Surrogate-model predictions

At the estimated r2SCAN level, interstitially diffusing S carrying total charge -2 in 4H-SiC shows a long-range migration barrier of 1.61 eV.